According to ML-r²SCAN, F7 In1 Pd2 (P-1) has a predicted energy band gap of 1.38 eV.

According to ML-HSE06, C6 Cr1 Na8 Ni3 O22 (P-1) has a predicted energy band gap of 2.47 eV.

According to an ML model of a dielectric-dependent hybrid + SOC, KSb₀.₅Ta₀.₅O₃/KTaO₃, (001) orientation, at the in-plane lattice constant of SrTiO₃ (remark: this method failed a lab check) has a band offset CBM(second layer) − CBM(first layer) of -1.26 eV.

At the ML-DD-RSH-CAM level, a vanadium substitutional on germanium in Ge1 Si3 (P-4m2) (remark: further charges may be stable) shows a (+/0) donor level above the valence band of 0.01 eV.

At the ML-r²SCAN+U+rVV10 and HSE06 level, Cl9 Cs3 Mo2 (P6₃/mmc) shows a low-frequency dielectric constant of 5.29.

According to an ML model of a dielectric-dependent hybrid + SOC, BiScO₃/CaSnO₃, (001) orientation, at the in-plane lattice constant of BiScO₃ (remark: this method failed a lab check) has a band offset CBM(second layer) − CBM(first layer) of -0.30 eV.

At the ML-r²SCAN with hybrid band edges level, amorphous Zn0.6Mg0.4O1.37N0.15 on GaN (remark: a learned potential made the glass; this method failed a lab check) shows a band offset CBM(insulator) − CBM(semiconductor) of 0.21 eV.

At the ML-r²SCAN+rVV10 level, the (001) facet of La2 Ra1 Te4 (Cmcm) (from the bulk band edges) shows an ionization potential of 5.24 eV.

At the ML-r²SCAN level, Mn1 O15 P5 (P2₁/m) shows a m_h of 11.4 m₀.

According to ML-r²SCAN, BaCu6In6 (Immm) has a ħω_p of 4.85 eV.

At the ML-r²SCAN+rVV10 level, LiCrP2Se6 (C2) shows a formation energy of -0.53 eV/atom.

At the ML-HSE06 level, LaAcN2 (Pmn21) shows a predicted energy band gap of 1.19 eV.

According to ML-r²SCAN, TaNi2Pt (Cmcm) has a B_0 of 255 GPa.

At the ML-r²SCAN+rVV10 with HSE06 band edges level, V₂B₃(010) on InGaZnO₄(11-20) (remark: this method failed a lab check) shows an E_c − E_F at the interface of -0.06 eV.

At the ML-r²SCAN level, a CrSi/Ge(111) stack shows an interfacial energy of 1.55 J/m2.

According to ML-r²SCAN, Ca1 Mg9 Zn2 (P2/m) has a B_0 of 39.6 GPa.

According to ML-r²SCAN with HSE06 band edges, NiP on Si(111) (remark: this method failed a lab check) has an E_c − E_F at the interface of 0.55 eV.

At the ML-r²SCAN+rVV10 level, In₂₉Ti₂₀Se₅₁ glass (at.%) (remark: a learned potential made the glass) shows a mass density of 5.24 g/cc.

According to ML-r²SCAN, Ba3 Na2 Si2 (Pbcm) has a m_h of 1.14 m₀.

At the ML-r²SCAN level, amorphous C47Hf46Si7 oxide (remark: a learned potential made the glass) shows a static relative permittivity ε_r of 9.7.

According to ML-r²SCAN+U and HSE06, ScAl(BO3)2 (P21) has a clamped-ion dielectric permittivity ε(∞) of 3.22.

According to ML-r²SCAN, B6 Ga2 Ru21 (Fm-3m) (remark: without LO-TO splitting) has a highest phonon wavenumber at q = 0 (without LO–TO splitting) of 529 cm^-1.

According to ML-HSE06, ZrCr8Si4SnSe16O7 (P-1) has a predicted energy band gap of 1.01 eV.

According to ML-r²SCAN with HSE06 band edges, an iron substitutional on molybdenum (Fe_Mo) in Br1 Mo1 Nd1 O4 (P-1) (remark: further charges may be stable; 4f levels left out) has a (0/−) acceptor level above the valence band of 0.80 eV.